Surrogate-model predictions

ML-estimated hybrid DFT (HSE06) predicts that the W_Al-V_O complex in theta-aluminum oxide (remark: shallow levels aren't counted) has an acceptor ionization energy (0/−) of 5.44 eV.

ML-predicted hybrid DFT (HSE06) gives the Zn_Si-N_i complex in diamond cubic silicon (Fd-3m, No. 227) an E_bind for Zn_Si′ + N_i^• → (Zn_Si-N_i)^× (energy cost of separating the pair) of 1.55 eV.